| crystal | theory | rigid work of separation [J m-2] |
|---|---|---|
| MoSi2(110)/1L PdS2 junction | ML-r2SCAN+rVV10 | 1.56 |
| monolayer PtSe2 on NiAl(110) | ML-r2SCAN+rVV10 | 1.09 |
| As(01-12)/1L HfS2 junction | ML-r2SCAN+rVV10 | 0.34 |
| TiC(100)/1L α-In2Se3 (octahedral In down) junction | ML-r2SCAN+rVV10 | 0.57 |
| Tl(0001)/1L h-BN junction | ML-r2SCAN+rVV10 | 0.28 |
| monolayer BiOI on RuAl(110) | ML-r2SCAN+rVV10 | 0.70 |
| monolayer phosphorene on MoSi2(110) | ML-r2SCAN+rVV10 | 1.70 |
| Sb(01-12)/1L Sb2Te3 junction | ML-r2SCAN+rVV10 | 0.37 |
| Ru(10-11)/1L WSi2N4 junction | ML-r2SCAN+rVV10 | 0.61 |
| AuIn2(111)/1L arsenene junction | ML-r2SCAN+rVV10 | 0.49 |
| Ta2Se/1L PdSe2 junction | ML-r2SCAN+rVV10 | 0.37 |
| Ru(11-20)/1L PbI2 junction | ML-r2SCAN+rVV10 | 1.76 |